formula	symmetry	system	theory	remark	result
Ba4InTe5	#79	-	ML-r2SCAN+rVV10	-	shear modulus 15.1 GPa
Si8H8Na2N8	#14	Si vacancy (V_Si)	ML-r2SCAN+rVV10 with HSE06 band edges	further charges may be stable	transition level above valence band (0/-1) 2.37 eV
largely disordered Ti3Hf in contact with amorphous HfO2	-	-	ML-r²SCAN	a learned potential made the glass	unrelaxed work of separation 4.42 J/m²
La3GaN	#221	-	ML-r²SCAN	-	bulk modulus 71 GPa